Output of a DFT surrogate for known or invented materials (not calculations):

[ML-DFT-r2SCAN] Hf3O(11-20) (P6_3/mmc, #194): WF = 3.74 eV
[ML-DFT-r2SCAN] Ga5Mg4Ca (P4/mmm, #123): formation energy from the elements = -0.20 eV per atom